Machine-learning estimates, not calculations

estimated HSE06 gives I_O + V_O complex in charge state +1 in Sc2O3 [Ia-3] (bixbyite) an energy barrier for diffusion (excluding formation) of 3.24 eV.